Every entry in this file is a machine-learned estimate of what the listed functional would return, not a calculated or measured result. Some random noise has been added.

If you need the minimum segregation energy (interface minus semiconductor interior, at the most favourable site) for an extra vanadium atom between lattice sites at the Si(001) face beneath a layer of LaB6 (remark: an idealized interface), ML-estimated r2SCAN gives -1.84 eV.
In the case of ZnTe (F-43m) containing Li at a site normally held by Zn and the Hf_i defect as nearest neighbours, the binding energy (neutral pair relative to its separate neutral parts, positive if bound) from ML-estimated HSE06 is 2.96 eV.
For reference, the ML-estimated HSE06 pair binding energy (energy of the isolated neutral defects minus that of the neutral pair) for SiGe (F-43m) with one Hf atom in place of a host Si atom sitting right next to substitutional Re on the Si site is about 0.48 eV.
Entry for the vacancy-centred Si3V cluster in germanium after capturing the Pd_i defect: ML-estimated HSE06 sequential binding energy (energy with which the preformed neutral cluster holds one further neutral interstitial) = 3.8 eV.
Turning to the CuZn(110)/Ni2Si(210) (Co2Si structure) interface after the addition of B at a coverage of 1/3 ML (remark: this method has passed no lab check, and failed one on pairs that react), the ML-estimated r2SCAN+rVV10 relaxed separation work amounts to about 3.0 J/m2.
The interface segregation energy (lowest-energy interface site minus semiconductor bulk site) that ML-estimated r2SCAN assigns to Te on the Si sublattice at the buried interface of Nb-covered Si(110) (remark: an idealized interface) is -1.33 eV.
Method: ML-estimated r2SCAN; property: relaxed work of separation (impurity left on the energetically preferred surface); structure: the interface between Al(111) and LaB6(111) (calcium hexaboride structure) containing N at a dose of 1.0e15 cm^-2 (remark: not checked against measurements); value: 1.04 J/m2.
Using ML-estimated HSE06, we find that the binding energy of the added interstitial for the Fe_i defect held at a dopant-vacancy complex of composition Sn3V in silicon (remark: all defects neutral) is 2.5 eV.
As for the 1NN complex of Mg on the Si sublattice with the Li_i defect in silicon, the complex binding energy (sum of the two neutral formation energies minus that of the neutral pair) with ML-estimated HSE06 comes out at about 1.3 eV.
Our ML-estimated HSE06 estimate of the neutral-pair binding energy for Mn at an interstitial site and W substituting for Ge on neighbouring sites in SiGe, ordered as zinc blende (the real alloy is random) is 2.16 eV.
The ML-estimated r2SCAN+rVV10 impurity-modified work of separation for an interface holding 2.2e14 atoms/cm² of F between Pt(111) and fluorite-type CeO2(111) (remark: this method failed a lab check: a work of adhesion's change between two substrates) is 1.2 J/m2.
Next is substitutional Be on the Si site sitting between the PtTe2 (relaxed from COD 1537197) film and the Si(110) surface (remark: an idealized interface), where ML-estimated r2SCAN puts the segregation energy (energy change on moving the dopant from inside the semiconductor to its most stable interface site) at -1.4 eV.
Note that the ML-estimated HSE06 binding energy of the added interstitial for the Al interstitial trapped by a vacancy decorated with two C on adjacent substitutional sites in silicon (remark: all defects neutral) is about 6.1 eV.
For one Al atom in an interstitial position paired with Be occupying one B site at nearest-neighbour distance in BAs, ML-estimated HSE06 gives the pairing energy (isolated neutral defects minus neutral pair, positive if bound) as 2.7 eV.
Question: For a single H interstitial sitting between the YRh film and the Si(111) surface (remark: an idealized interface), what is the segregation energy (best interface site versus semiconductor bulk, negative values favour pile-up) in ML-estimated r2SCAN? Answer: -1.6 eV.
ML-estimated HSE06 pair stabilization energy (energy saved by combining two neutral defects into a neutral complex) for the product of an added Cl atom on top of the layer falling into the Mo vacancy in monolayer MoSe2: 0.6 eV.
Our ML-estimated HSE06 estimate of the pair binding strength (energy by which the neutral pair lies below its separate neutral constituents) for a single Al vacancy and an interstitial Ni atom on neighbouring sites in LaAlO3 is 8.0 eV.
